Surrogate-model predictions

Sc on Zn's site next to interstitial N in wurtzite ZnO (P63mc) was studied in ML-predicted HSE06 (remark: shallow levels aren't counted), where its (+2/+1) CTL above the VBM equals 0.34 eV. Within estimated HSE06, Ga on Si's site next to Sc on Si's site in β-Si3N4 (P63/m) (remark: shallow levels aren't counted) is found to have a (-1/-2) CTL above the VBM of 1.45 eV. The Ag$_{\mathrm{Si}}$–V$_{\mathrm{Si}}$ complex in diamond cubic elemental silicon (#227) was studied in ML-estimated HSE06 (remark: shallow levels aren't counted), where its (0/-1) CTL above the VBM equals 0.41 eV. Within surrogate HSE06, Bi on C's site next to N on C's site in C (Fd-3m) (remark: shallow levels aren't counted) is found to have a (+1/0) CTL above the VBM of 2.08 eV. Within estimated HSE06, the Ba$_{\mathrm{Si}}$–F$_{\mathrm{i}}$ complex in low quartz (silicon(IV) oxide) (remark: shallow levels aren't counted) is found to have a (-2/-3) CTL above the VBM of 4.37 eV. Within ML-estimated HSE06, the Ta$_{\mathrm{Hf}}$–Ti$_{\mathrm{Hf}}$ complex in monoclinic hafnium zirconate (#7) (an ordered alloy) (remark: shallow levels aren't counted) is found to have a (-1/-2) CTL above the VBM of 5.12 eV. Within estimated HSE06, Al on Ga's site next to Mo on Ga's site in wurtzite GaN (P63mc) (remark: shallow levels aren't counted) is found to have a (+2/+1) CTL above the VBM of 1.52 eV. Within estimated HSE06, the Fe$_{\mathrm{Al}}$–Sc$_{\mathrm{Al}}$ complex in theta-aluminium oxide (#12) (remark: shallow levels aren't counted) is found to have a (0/-1) CTL above the VBM of 3.87 eV. Within ML-predicted HSE06, the Nb$_{\mathrm{Si}}$–V$_{\mathrm{C}}$ complex in 4H-carborundum (#186) (remark: shallow levels aren't counted) is found to have a (+1/0) CTL above the VBM of 1.5 eV. The I$_{\mathrm{O}}$–N$_{\mathrm{O}}$ complex in cubic yttrium(III) oxide was studied in ML-HSE06 (remark: shallow levels aren't counted), where its (+2/+1) CTL above the VBM equals 1.9 eV. The O$_{\mathrm{As}}$–Te$_{\mathrm{As}}$ complex in CuAu-I ordered InGaAs$_2$ (#115) (an ordered alloy) was studied in surrogate HSE06 (remark: shallow levels aren't counted), where its (+2/0) CTL above the VBM equals 0.53 eV. The Al$_{\mathrm{In}}$–Mo$_{\mathrm{In}}$ complex in c-indium sesquioxide was studied in estimated HSE06 (remark: shallow levels aren't counted), where its (+2/+1) CTL above the VBM equals 2.43 eV. The Co$_{\mathrm{i}}$–H$_{\mathrm{i}}$ complex in monoclinic hafnium dioxide was studied in ML-predicted HSE06 (remark: shallow levels aren't counted), where its (-1/-2) CTL above the VBM equals 5.31 eV. The Ca$_{\mathrm{B}}$–O$_{\mathrm{N}}$ complex in cubic boron nitride (#216) was studied in surrogate HSE06 (remark: shallow levels aren't counted), where its (+1/0) CTL above the VBM equals 0.45 eV. Within estimated HSE06, Mo on Si's site next to Ti on Hf's site in HfSiO4 (I41/amd) (remark: shallow levels aren't counted) is found to have a (-3/-4) CTL above the VBM of 7.19 eV. Within surrogate HSE06, a niobium-for-magnesium substitution paired with vanadium in an interstitial position in B1 magnesium monoxide (remark: shallow levels aren't counted) is found to have a (+1/0) CTL above the VBM of 5.33 eV.